{"formula": "C10H10N4", "sg": "P-1", "xc": "ML-DD-r2SCANH", "DD-r²SCANH direct–fundamental gap difference Eg,dir − Eg [eV]": 0.077}
{"formula": "Zn3MgBa", "sg": "P42/mmc", "xc": "ML-r2SCAN meta-GGA", "density of states at the Fermi level [per eV per atom]": 0.599}
{"formula": "SrAgZnAu2", "sg": "I-4m2", "xc": "ML-r2SCAN meta-GGA", "reflectance at a wavelength of 650 nm [%]": 68.9}
{"formula": "Au5Rh", "sg": "Cmmm", "xc": "ML-r2SCAN meta-GGA", "C_abs/V of a small sphere in water (700–1350 nm) [μm²/μm³]": 3.91}
{"formula": "Mn3CaS5", "sg": "P21/m", "xc": "ML-r2SCAN+U", "rate of change of the band gap with pressure [meV/GPa]": -19}
{"formula": "Sc3Co3Si2Ag2Pd6Au4", "sg": "P21/m", "xc": "ML-r2SCAN meta-GGA", "interband imaginary permittivity ε″ at 1 eV": 36.6}
{"formula": "MgFe2BaSi2O8", "sg": "P-3m1", "case": "neutral V_Fe center, Fe-rich", "xc": "ML-r2SCAN meta-GGA", "total moment difference (final − initial) [Bohr magnetons]": 3.86}
{"formula": "AlZn3Ni4Y2", "sg": "P-4m2", "xc": "ML-r2SCAN meta-GGA", "unscreened plasma energy (minimum over polarisation directions) [eV]": 3.99}
{"formula": "CsBr2", "sg": "Pnna", "xc": "ML-HSE06 hybrid DFT", "reflectance in the transparent region below the gap": 0.087}
{"formula": "NiScGe2", "sg": "Cmcm", "xc": "ML-r2SCAN meta-GGA", "spectral width of the hyperbolic regime [eV]": 0.000}
{"formula": "Ag2CeRb2S4", "sg": "C2/m", "xc": "ML-r2SCAN+rVV10", "energy separation between the two lowest conduction bands [eV]": 0.04}
{"formula": "WInBa2O6", "sg": "I4/mmm", "xc": "ML-r2SCAN+U shifted to the HSE06 gap", "n(0)": 2.14}
{"formula": "MgNbPd6", "sg": "P4/mmm", "xc": "ML-r2SCAN meta-GGA", "interband imaginary permittivity ε″ at 1.25 eV": 37.4}
{"formula": "BeMn5O7F", "sg": "R3m", "xc": "ML-r2SCAN+U", "electron effective mass along c [m_0]": 4.4}
{"formula": "BaNi2P2O8", "sg": "P-1", "xc": "ML-r2SCAN+U", "phonon cut-off frequency ν_max [1/cm]": 1180}
{"formula": "MoSeCl3", "sg": "C2/c", "case": "at 300 K", "xc": "ML-r2SCAN+U+rVV10", "isochoric heat capacity per unit volume [MJ/(m³ K)]": 1.54}